Within ML-r2SCAN meta-GGA, NaBaTiTaO<sub>6</sub> [R3m] is found to have an optical dielectric constant calculated with r2SCAN of 5.10.

Within ML-r2SCAN meta-GGA, one boron and one nickel atom with their lattice sites swapped in Ni<sub>5</sub>B<sub>2</sub> [C2/c] (charge: 0) is found to have an antisite pair formation energy (nearby sites) of 2.83 eV.